According to ML-r²SCAN and HSE06, SrIrF6 in P-1 has a high-frequency dielectric constant ε∞ of 2.61.

At the ML-r²SCAN with HSE06 band edges level, Sn on Ba's site in BaCoSn2P4O16 in Cmc21 (in the growth that favours it most) (remark: further charges may be stable) shows a midgap formation energy of 1.23 eV.

At the ML-r²SCAN+rVV10 level, Mg2GeTe4 in Fd-3m, no. 227 shows a shear elastic modulus of 16.2 GPa.

According to ML-r²SCAN with HSE06 band edges, MgIn on O-terminated diamond(110) (remark: this method failed a lab check) has an n-type barrier height of 3.93 eV.